Si [Fd-3m], interstitial H | ML-r2SCAN with HSE06 band edges (remark: further charges may be stable) | transition level above valence band (+1/0) 0.76 eV
PaPdNaTe3 [Cmcm, orthorhombic], I on the Te site | ML-DD-RSH-CAM (remark: further charges may be stable) | transition level above valence band (+1/0) 0.74 eV
Lu2O3 [C2/m, monoclinic], F on the O site | ML-r2SCAN with HSE06 band edges (remark: further charges may be stable) | transition level above valence band (+1/0) 5.30 eV
ZnY2S4 [Pnma, orthorhombic], S-on-Zn antisite defect | ML-r2SCAN with HSE06 band edges (remark: further charges may be stable) | transition level above valence band (+1/0) 0.89 eV
IrP2 [P2_1/c, monoclinic], S on the P site | ML-DFT-HSE06 (remark: further charges may be stable) | transition level above valence band (+1/0) 1.12 eV
V2Ti2Ba4O7F9 [Cmc2_1, orthorhombic], O vacancy | ML-DD-RSH-CAM (remark: further charges may be stable) | transition level above valence band (+1/0) 3.27 eV
Mg2P2Se6 [R-3], I on Se's site | ML-r2SCAN+rVV10 with HSE06 band edges (remark: further charges may be stable) | transition level above valence band (+1/0) 1.57 eV
monteponite (CdO), H at an interstitial site | ML-r2SCAN with HSE06 band edges (remark: further charges may be stable) | transition level above valence band (+1/0) 0.93 eV
Cu2TiS3 [C2/m], interstitial Cu | ML-r2SCAN with HSE06 band edges (remark: further charges may be stable) | transition level above valence band (+1/0) 0.88 eV
Zn3Se2S [Cc, monoclinic], Li on the Zn site | ML-DFT-HSE06 (remark: further charges may be stable) | transition level above valence band (+1/0) 0.01 eV
Ag2In2Se3S [C2], Sn on In's site | ML-DFT-HSE06 (remark: further charges may be stable) | transition level above valence band (+1/0) 1.15 eV
Hf3Y4O12 [P-1, triclinic], vanadium on the Y site | ML-r2SCAN with HSE06 band edges (remark: further charges may be stable) | transition level above valence band (+1/0) 2.87 eV